Estimates from a network trained on simulations for real and hypothetical materials:

crystal; space group; theory; free-carrier plasma frequency [eV]
VZr2Rh; No. 123; ML-DFT-r2SCAN; 3.09